| Crystal | Space group | Functional | Remark | Result |
|---|---|---|---|---|
| Ni4AuAl3 | P4/mmm | ML-r²SCAN | - | bulk modulus 180 GPa |
| Nb(110) on LiTaO3(10−10) (lithium niobate structure) | - | ML-r2SCAN+rVV10 with HSE06 band edges | - | electron barrier 0.84 eV |
| Ag(110)/1L SnSe2 junction | - | ML-r2SCAN+rVV10 with HSE06 band edges | this method failed a lab check | electron barrier 0.02 eV |
| Fe2P-type Pd2Si(11-21)/trigonal Ag2BaS2(0001) | - | ML-r2SCAN+rVV10 | this method failed a lab check | work of separation 1.26 J/m² |